Predictions of a model fitted to DFT (not simulated directly)

compound & space group & theory & B_0 [GPa] \\
\hline
Na₉U₇Tl₇NiBr₄₆ & P3̄1c, #163 & ML-r²SCAN+rVV10 & 16 \\
boyleite (ZnSO₄·4H₂O) & - & ML-r²SCAN+rVV10 & 45 \\
Ta2RuSi2 & P4/mbm & ML-r2SCAN & 243 \\
SrPdAgGa2 & I-4m2 & ML-r2SCAN & 69 \\